Machine-learning estimates for possibly hypothetical materials (not calculations)

Crystal; Symmetry; Functional; αs (opaque sample) [%]
CuPd5Ti6; Immm; ML-r2SCAN; 37